Machine-learning estimates, not calculations

crystal	functional	remark	ideal work of separation (W_sep) [J/m^2]
Ti5Se4 (110) (I4/m)/Zr2Ni (110) (I4/mcm)	ML-r²SCAN+rVV10	-	2.05
P63/mmc TiSe(10-10) on P213 PtAl(100)	ML-r²SCAN+rVV10	-	1.28
CaWO4 (001) (I4_1/a)/TcP3 (100) (Pnma)	ML-r²SCAN+rVV10	-	0.3
P63/mmc AuSn(10-11) on P4/nmm NdOBr(001)	ML-r²SCAN+rVV10	this method failed a lab check: work of separation	0.34